Rough figures, taken from calculations and perturbed at random

## zinc-blende ZnTe, Sᵢ diffusion, -2 charge state
approximate DFT (r2SCAN) results
migration barrier (in all three dimensions): 1.23 eV

## cubic GaSb, point defect Va_Sb
approximate hybrid DFT (HSE06) results
remark: v_Sb(-1) can rearrange into a lower defect; v_Sb(-2) can rearrange into a lower defect; v_Sb can rearrange into a lower defect; at or just beyond a band edge in HSE06
transition level above valence band (-1/-2): 0.85 eV

## wurtzite AlN (P6₃mc, #186), Li_Al-Be_Al
approximate hybrid DFT (HSE06) results
transition level above valence band (0/-1): 0.94 eV

## diamond cubic Si, Oᵢ-S_Si
approximate hybrid DFT (HSE06) results
binding energy (positive if they attract) (Fermi level at mid-gap): 0.34 eV

## 2H-WSe₂ (P6₃/mmc, #194), Nb_W-N_Se
approximate hybrid DFT (HSE06) results
binding energy (positive if they attract) (Fermi level at mid-gap): -0.27 eV

## C-type Y₂O₃, point defect Va_Y
approximate hybrid DFT (HSE06) results
remark: the host may rearrange around v_Y(+1)
transition level above valence band (+1/0): 0.99 eV

## Si2N2O (Cmc21), B on Si's site next to O on N's site
approximate hybrid DFT (HSE06) results
binding energy (positive if they attract) (B_Si(-1) + O_N(+1) → B_Si–O_N(0)): 2.02 eV

## zinc-blende ZnS, migration of the Cl_S–Va_S pair, +1 charge state
approximate DFT (r2SCAN) results
migration barrier (in all three dimensions): 2.96 eV

## SiGe (F-43m), S migration by the interstitial mechanism, ordered zinc-blende, charge 0
approximate DFT (r2SCAN) results
remark: The program warned of excitonic_instability at the lowest form or on the highest hop, so an electronic state may not be the lowest; At the highest saddle the closed shell isn't the lowest electronic state
migration barrier (in all three dimensions): 1.49 eV

## rock-salt MgO, point defect N_O
approximate hybrid DFT (HSE06) results
transition level above valence band (0/-1): 2.04 eV

## α-quartz GeO₂, Y_Ge-Si_Ge
approximate hybrid DFT (HSE06) results
remark: Si_Ge–Y_Ge can rearrange into a lower defect; the host may rearrange around Si_Ge–Y_Ge(+2); Y_Ge can rearrange into a lower defect; the host may rearrange around Y_Ge(+2); a lower state of Y_Ge(+2) may be missing
binding energy (positive if they attract) (Si_Ge(0) + Y_Ge(+2) → Si_Ge–Y_Ge(+2)): -0.29 eV

## hexagonal La₂O₃, interstitial vanadium diffusion, +5 charge state
approximate DFT (r2SCAN) results
remark: The lowest form's or the saddle's largest moves, in the smaller cell and then in HSE06, add up to over 0.8 Å, so HSE06's value is less sure
migration barrier (within the (0 0 1) plane): 1.11 eV